Estimates, from a fitted model

For each compound: ML-estimated Debye temperature [K]; ML-estimated compression modulus [GPa]; ML-estimated formation enthalpy [eV/atom]
Zr₂Ni₀.₁₇Fe₀.₈₃ (I4/mcm, no. 140): 250 104 -0.22
MnNiFeSi₅RuCu: 490 176 -0.38
CuCd₃Ce: 191 62 -0.26
Te₁.₃₆MoSe₀.₆₄: 222 44.7 -0.45
V₃O₄: 599 187 -2.5
Ir0.9Sb0.672As0.168Se: 305 149 -0.54
SmTe₀.₂Mn₁.₈Ni₂: 265 86 -0.36
Zn₁₃Yb: 335 82 -0.19
Si₂.₂Ta₂V₁.₈: 463 210 -0.61
FeMnCaNaGe₂: 288 52 -0.34
YYb4P12: 338 78 -1.0
MnSrCuO4 (I4/mmm): 457 130 -2.0
Al₂Ge₃Pd₃: 270 127 -0.54
CoNbN: 526 276 -0.75
TiGe₁.₁Al₀.₉: 472 111 -0.51
Ag2Cu3Si4O12: 397 82 -2.0